Estimated by a model fitted to DFT

When the SrNb4O6(001)/V3Ge(100) interface is calculated with ML-estimated r²SCAN+rVV10, the work of separation is 1.97 J/m².
We ran ML-estimated r²SCAN+rVV10 on the WC(10-10)/InPO4(112) interface (remark: this method failed a lab check: work of separation) and found that its work of separation is 1.23 J/m².
We ran ML-estimated r²SCAN+rVV10 on the fcc Co(110)/Ag2BaSnS4(100) interface (remark: this method failed a lab check: work of separation) and found that its work of separation is 1.94 J/m².
We ran ML-estimated r²SCAN+rVV10 on the SrO(100)/YScO3(110) interface and found that its work of separation is 0.83 J/m².
When P21/m HfTe3(001) on P63/mmc Ru(10-10) is calculated with ML-estimated r²SCAN+rVV10, the work of separation is 2.06 J/m².
When Fm-3m HfB12(111) on Fm-3m Ag(111) is calculated with ML-estimated r²SCAN+rVV10, the work of separation is 2.36 J/m².
When the Os(10-11)/TlI(010) interface is calculated with ML-estimated r²SCAN+rVV10 (remark: this method failed a lab check: work of separation), the work of separation is 1.12 J/m².
When the Ta3N5(110)/CaSb2O6(10-12) interface is calculated with ML-estimated r²SCAN+rVV10, the work of separation is 1.43 J/m².
When β-silicon nitride-structured Si3N4(10−10) covered by Ir(001) is calculated with ML-estimated r²SCAN+rVV10 (remark: this method failed its lab check), the work of separation is 2.94 J/m².
When the Lu(0001)/Hf(10-10) interface is calculated with ML-estimated r²SCAN+rVV10, the work of separation is 3.17 J/m².
We ran ML-estimated r²SCAN+rVV10 on Mo-ended Mo3Si(110) covered by Ag(111) (remark: this method has passed no lab check, and failed one on pairs that react) and found that its work of separation is 2.71 J/m².
We ran ML-estimated r²SCAN+rVV10 on the VN(100)/ScGe2(021) interface and found that its work of separation is 1.3 J/m².
When the TiAl3(001)/LaMg2(100) interface is calculated with ML-estimated r²SCAN+rVV10, the work of separation is 2.31 J/m².
When the HfSi(001)/Bi4O7(010) interface is calculated with ML-estimated r²SCAN+rVV10 (remark: this method failed a lab check: work of separation), the work of separation is 3.52 J/m².
We ran ML-estimated r²SCAN+rVV10 on Pm-3m FeNi3(111) on I-42d SiO2(101) (remark: this method failed a lab check: work of separation) and found that its work of separation is 2.15 J/m².
When the PrMg2(110)/RbNdS2(10-14) interface is calculated with ML-estimated r²SCAN+rVV10 (remark: this method failed a lab check: work of separation), the work of separation is 0.88 J/m².
When the FeAl3Si2(110)/YZn(110) interface is calculated with ML-estimated r²SCAN+rVV10, the work of separation is 2.52 J/m².
We ran ML-estimated r²SCAN+rVV10 on the Ba3MgNb2O9(11-20)/BeTe(110) interface and found that its work of separation is 1.12 J/m².
We ran ML-estimated r²SCAN+rVV10 on Pbam Y4C5(110) on P-62m Pt2Ge(10-10) and found that its work of separation is 2.94 J/m².
We ran ML-estimated r²SCAN+rVV10 on the BaS(100)/LaOF(001) interface and found that its work of separation is 0.69 J/m².
We ran ML-estimated r²SCAN+rVV10 on the Na3Sb(0001)/Al4CO4(110) interface and found that its work of separation is 1.1 J/m².
We ran ML-estimated r²SCAN+rVV10 on the tetragonal ZrO2(001)/Ba2OTe(001) interface and found that its work of separation is 0.65 J/m².
When the PtIn2(111)/In(110) interface is calculated with ML-estimated r²SCAN+rVV10, the work of separation is 1.27 J/m².
When the W2C(101)/LiPd(10-11) interface is calculated with ML-estimated r²SCAN+rVV10, the work of separation is 3.11 J/m².
When the CuAu(101)/tetragonal YSi2(001) interface is calculated with ML-estimated r²SCAN+rVV10, the work of separation is 2.4 J/m².
When the hexagonal ZnS(0001)A [4H polytype]/Sm2O2S(0001) interface is calculated with ML-estimated r²SCAN+rVV10, the work of separation is 0.74 J/m².
We ran ML-estimated r²SCAN+rVV10 on the Al(111)/TiGe2(001) interface and found that its work of separation is 2.5 J/m².
We ran ML-estimated r²SCAN+rVV10 on the Ir3Si4(100)/Ag(111) interface and found that its work of separation is 2.22 J/m².
We ran ML-estimated r²SCAN+rVV10 on the FePt(100)/NiTe2(0001) interface and found that its work of separation is 1.96 J/m².
We ran ML-estimated r²SCAN+rVV10 on the TiSi2(010) [Cmcm]/TiAl(101) interface and found that its work of separation is 3.74 J/m².
We ran ML-estimated r²SCAN+rVV10 on the PrCd(100)/Cu6Sn5(001) interface and found that its work of separation is 2.54 J/m².
When the BaAg5(10-10)/Ir3Si4(100) interface is calculated with ML-estimated r²SCAN+rVV10, the work of separation is 2.03 J/m².